# Learned estimates of DFT results for possibly hypothetical materials (not calculations)

[ML-HSE06] monoclinic Na2Ag2CaCl6 (C2/m): estimated band gap with spin-orbit coupling = 4.39 eV